# Output of a DFT surrogate (not calculations)

formula, space group, system, functional, remark, result
bilayer SrCl2O4, -, -, ML-r2SCAN+rVV10, this method failed a lab check, W_sep 0.317 J/m^2
orthorhombic Sr3Sn3Sb3As4Rh10, "Pmm2, orthorhombic", -, ML-DFT (r2SCAN), -, Drude plasma energy ħΩ_p 3.07 eV
β-In0.25Ga1.75O3/β-Al1.5Ga0.5O3 on β-Ga2O3(010), -, -, an ML model of a dielectric-dependent hybrid+SOC, this method failed a lab check, conduction band step from β-In0.25Ga1.75O3 to β-Al1.5Ga0.5O3 1.69 eV
monoclinic RhBi2, -, -, ML-DFT (r2SCAN), -, shear modulus G 45.9 GPa
MnGe, P213, "Mn and Ge on each other's sites, charge: 0", ML-DFT (r2SCAN), -, antisite pair formation energy (nearby sites) 1.77 eV
"In0.1875Al0.125Ga0.6875As0.5P0.5/In0.75Al0.25As, (001) orientation, at the in-plane lattice constant of GaAs", -, -, ML-HSE06+SOC, this method failed a lab check, conduction band step from In0.1875Al0.125Ga0.6875As0.5P0.5 to In0.75Al0.25As -0.45 eV
orthorhombic Pt2GaGeSe8, "Cmce, orthorhombic", -, ML-r2SCAN+D4, -, bulk modulus K 45.2 GPa
amorphous Al49La32Hf19 oxide, -, -, ML-r2SCAN with HSE06's shift, a learned potential made the glass; this method failed a lab check, estimated E_Tauc 5.81 eV
triclinic ScZnIr3Rh3, "P1, triclinic", -, ML-DFT (r2SCAN), -, bulk modulus K 251 GPa
"GaIn deposited on a-Al2O3, with 7 interfacial O atoms per nm²", -, -, ML-DFT (r2SCAN), a learned potential made the glass; this method failed a lab check, effective metal work function 4.88 eV
amorphous 53.8ZrO2–17Nb2O5–29.2HfO2 (mol%), -, -, ML-DFT (r2SCAN), a learned potential made the glass, static dielectric constant 22.3
triclinic Ba9Cd3Sn4Se15S5, "P1, triclinic", -, ML-r2SCAN+rVV10, -, E_f -1.54 eV per atom
NiF3, C2/c, -, ML-hybrid DFT (HSE06), -, ε_inf 3.25
Cs3NaHf2O6, Ima2, -, ML-DFT (r2SCAN), -, CBM effective mass 0.51 mₑ
tetragonal NdAl2Fe4Sn6, "I4/mmm, tetragonal", "Fe hopping between interstitial positions, path: the easiest", ML-r2SCAN on a learned potential's paths, -, migration energy ΔEm 0.83 eV
amorphous B84Zr7Y9, -, -, ML-DFT (r2SCAN), a learned potential made the glass, formation energy per atom -0.31 eV per atom